# Machine-learning estimates (not first-principles results)

We ran ML-hybrid DFT (HSE06) on an oxygen-for-fluorine substitution in BaSiF<sub>6</sub> (barium silicofluoride) (space group R-3m) (remark: further charges may be stable) and found that its ε(+/0) − E<sub>v</sub> is 1.58 eV.